Compound	Method	Remark	V_t shift [V]
amorphous SiO2/HfO2 with a mixed-oxide dipole layer (50% Ga, 50% Mo)	ML-r2SCAN	a learned potential made the glass; this method failed a lab check; the HfO2 is largely crystalline	-0.02
a-SiO2/a-HfO2 interface with ZrO_x interlayer (Zr dose 10.9×10¹⁴ cm⁻²)	ML-r2SCAN	a learned potential made the glass; this method failed a lab check; the HfO2 is largely crystalline	-0.09
amorphous SiO2/HfO2 with a mixed-oxide dipole layer (50% La, 50% Pa)	ML-r2SCAN	a learned potential made the glass; this method failed a lab check; the HfO2 is largely crystalline	-0.35
stack with a mixed oxide of lanthanum (50%) and protactinium (50%) between amorphous SiO2 and amorphous HfO2 at a coverage of 3.6×10¹⁴ cations/cm²	ML-r2SCAN	a learned potential made the glass; this method failed a lab check; the HfO2 is largely crystalline	-0.35
amorphous SiO2/HfO2 with a mixed-oxide dipole layer (50% Ga, 50% Ho)	ML-r2SCAN	a learned potential made the glass; this method failed a lab check; the HfO2 is largely crystalline	-0.15
amorphous SiO2/HfO2 with an oxide layer of 75% Po and 25% In	ML-r2SCAN	a learned potential made the glass; this method failed a lab check; the HfO2 is largely crystalline	-0.72
amorphous SiO2/HfO2 with an oxide layer of 50% Dy and 50% Ta, at 10.9×10¹⁴ cations/cm²	ML-r2SCAN	a learned potential made the glass; this method failed a lab check; the HfO2 is largely crystalline	-0.18
amorphous SiO2/HfO2 with a mixed-oxide dipole layer (75% B, 25% Na)	ML-r2SCAN	a learned potential made the glass; this method failed a lab check; the HfO2 is largely crystalline	-0.79
amorphous SiO2/HfO2 with a mixed-oxide dipole layer (75% B, 25% C)	ML-r2SCAN	a learned potential made the glass; this method failed a lab check; the HfO2 is largely crystalline	-0.28
amorphous SiO2/HfO2 with a mixed-oxide dipole layer (50% Tm, 50% Sm)	ML-r2SCAN	a learned potential made the glass; this method failed a lab check; the HfO2 is largely crystalline	-0.38
amorphous SiO2/HfO2 with a mixed-oxide dipole layer (75% Po, 25% Tc)	ML-r2SCAN	a learned potential made the glass; this method failed a lab check; the HfO2 is largely crystalline	-0.75
amorphous SiO2/HfO2 with a mixed-oxide dipole layer (50% La, 50% Ti)	ML-r2SCAN	a learned potential made the glass; this method failed a lab check; the HfO2 is largely crystalline	-0.35
amorphous SiO2/HfO2 with an oxide layer of 75% Ti and 25% Sm	ML-r2SCAN	a learned potential made the glass; this method failed a lab check; the HfO2 is largely crystalline	-0.16
amorphous SiO2/HfO2 with a mixed-oxide dipole layer (75% Yb, 25% Ga)	ML-r2SCAN	a learned potential made the glass; this method failed a lab check; the HfO2 is largely crystalline	-0.18
amorphous SiO2/HfO2 with a mixed-oxide dipole layer (50% Mo, 50% Tm)	ML-r2SCAN	a learned potential made the glass; this method failed a lab check; the HfO2 is largely crystalline	-0.13
amorphous SiO2/HfO2 with a mixed-oxide dipole layer (75% Be, 25% Nb)	ML-r2SCAN	a learned potential made the glass; this method failed a lab check; the HfO2 is largely crystalline	0.09
amorphous SiO2/HfO2 with a mixed-oxide dipole layer (75% La, 25% W)	ML-r2SCAN	a learned potential made the glass; this method failed a lab check; the HfO2 is largely crystalline	-0.50
amorphous SiO2/HfO2 with a mixed-oxide dipole layer (75% Lu, 25% Sn)	ML-r2SCAN	a learned potential made the glass; this method failed a lab check; the HfO2 is largely crystalline	-0.20
amorphous SiO2/HfO2 with a mixed-oxide dipole layer (50% La, 50% Ra)	ML-r2SCAN	a learned potential made the glass; this method failed a lab check; the HfO2 is largely crystalline	-0.92
amorphous SiO2/HfO2 with a mixed-oxide dipole layer (50% Ba, 50% Tm)	ML-r2SCAN	a learned potential made the glass; this method failed a lab check; the HfO2 is largely crystalline	-0.89
amorphous SiO2/HfO2 with an oxide layer of 75% Ca and 25% Po	ML-r2SCAN	a learned potential made the glass; this method failed a lab check; the HfO2 is largely crystalline	-0.98
amorphous SiO2/HfO2 with a mixed-oxide dipole layer (75% W, 25% Ca)	ML-r2SCAN	a learned potential made the glass; this method failed a lab check; the HfO2 is largely crystalline	-0.37
amorphous SiO2/HfO2 with an oxide layer of 50% Ca and 50% Eu	ML-r2SCAN	a learned potential made the glass; this method failed a lab check; the HfO2 is largely crystalline	-0.66
amorphous SiO2/HfO2 with a mixed-oxide dipole layer (75% Zr, 25% Pr)	ML-r2SCAN	a learned potential made the glass; this method failed a lab check; the HfO2 is largely crystalline	-0.24